Values estimated by a neural network for real and hypothetical materials:

Compound, Method, Remark, Electron barrier [eV]
1L BiOI in contact with ZrSiTe, ML-r2SCAN+rVV10 with HSE06 band edges, this method failed a lab check, 0.10